Na3GdBr6 (R-3m), (01-18) surface | an ML model of the study of adsorption in HSE06 (starting from r²SCAN+rVV10's structures) | energy of adsorption of CO from the Heyd–Scuseria–Ernzerhof (HSE06) functional -0.23 eV
AgCoGe₂ (010) surface (C2/m) | ML-RPBE | RPBE ΔE_ads(*S) -0.62 eV
Sn₄In₃AgSr₂ (112) surface (P4̄m2) | ML-BEEF-vdW, on RPBE's structures | H adsorption energy (BEEF-vdW) 0.07 eV
V₂CaO₆ (101̄) surface (C2/m) | an ML model of the study of adsorption in HSE06 (starting from r²SCAN's structures) | energy of adsorption of CO from the Heyd–Scuseria–Ernzerhof (HSE06) functional -0.11 eV
CaPtMoO6 (P312), (11-22) surface | ML-RPBE | RPBE ΔE_ads(*N) 1.58 eV
Cu₄IrTa (211) surface (F4̄3m) | ML-RPBE | DFT-RPBE CO adsorption energy -1.78 eV
LuAu3O6 (P-3m1), (0001) surface | ML-DFT-r2SCAN | E_ad of H using r²SCAN -0.93 eV
Rh₂FeGa₆Ca (102) surface (Amm2) | ML-DFT-r2SCAN | ΔE_OH* (r2SCAN) -1.35 eV
PdGe (101) surface (Pnma) | ML-RPBE | RPBE ΔE_ads(*H) 0.01 eV
Mn₃RaO₆ (001) surface (C2) | ML-RPBE | DFT-RPBE CO adsorption energy -0.46 eV
Ga₉Zn₃AsP₃ (100) surface (I4̄3d) | ML-RPBE | DFT-RPBE CH₃ adsorption energy 0.70 eV
Fe₄LaGe₆ (103) surface (I4̄2m) | ML-RPBE | DFT-RPBE CO adsorption energy -1.69 eV
GaAs (101̄0) surface (P6₃mc) | ML-RPBE | RPBE ΔE_ads(*H) 0.66 eV
fcc Ga (111) surface | an ML model of the study of adsorption in HSE06+D4 (starting from r²SCAN's structures) | HSE06+D4 adsorption energy of fluorine -0.55 eV
Fe₃VZr₂ (202̄1) surface (P6₃/mmc) | ML-BEEF-vdW, on RPBE's structures | adsorption energy ΔE_ads of CO calculated with the BEEF-vdW functional -2.71 eV
Bi₂Ag₂Ti (001) surface (P4/nmm) | an ML model of the study of adsorption in HSE06+D4 (starting from r²SCAN+rVV10's structures) | HSE06+D4 adsorption energy of sulfur -0.33 eV
CuPd₂Li₆ (112̄0) surface (R3̄m) | ML-BEEF-vdW, on RPBE's structures | adsorption energy ΔE_ads of CO calculated with the BEEF-vdW functional -1.02 eV
WN (P63mc), (10-10) surface | ML-DFT-r2SCAN | E_ad of Cl using r²SCAN -2.04 eV
Mo₁₃Nb₃ (112̄0) surface (R3̄m) | an ML model of the study of adsorption in HSE06+D4 (starting from r²SCAN's structures) | energy of adsorption of CO from the D4-corrected HSE06 hybrid functional -2.32 eV
Pd₄Ni₇Sb (001) surface (Immm) | ML-RPBE | RPBE ΔE_ads(*C) 2.95 eV
IrCo₃C₂ (0001) surface (P31m) | ML-RPBE | DFT-RPBE CH₃ adsorption energy 0.49 eV
Pt₃MoP₅ (010) surface (P2₁/c) | ML-DFT-r2SCAN | ΔE_OOH* (r2SCAN) 3.01 eV
C₁₂H₆Br₄O₄S (110) surface (C2/c) | an ML model of the study of adsorption in HSE06 (starting from r²SCAN's structures) | hydrogen adsorption energy calculated with the HSE06 hybrid functional 0.62 eV
ScTi2Ga4 (I4/mmm), (114) surface | ML-RPBE | DFT-RPBE OOH adsorption energy 2.04 eV